Pt4Zn3Ge in R-3m | ML-r²SCAN | crystallographic density D$_{x}$: 15 g/cm3
YAgIn$_{4}$ in F$\bar{4}$3m, #216 | ML-r²SCAN | imaginary part of the dielectric constant due to interband transitions at 0.5 eV: 96
cadmium(II) sulfate (CdSO₄) in Cmcm | ML-r²SCAN | electron effective mass along c: 0.4 m0
SrCa$_{2}$O$_{3}$ in P$\bar{3}$m1, #164 | ML-DD-r2SCANH with spin-orbit coupling | E$_{g}$^dir − E$_{g}$ (DD-r2SCANH): 0.33 eV
SrS (100) with a TaB (111) overlayer | ML-r2SCAN+rVV10 with HSE06 band edges (remark: this method failed a lab check) | p-SBH: 2.7 eV
UCa₂NaF₈ in I4/mmm | ML-r2SCAN+U shifted to the HSE06 gap | refractive index at 589 nm (E ⊥ c): 1.5
ScTaCo4Al2 in P4/mmm | ML-r²SCAN | C$_{66}$: 93 GPa
RbHgTaBr$_{6}$ in P$\bar{3}$1c, #163 | ML-r2SCAN+SOC | α (VB spin splitting): 0.000 eV Å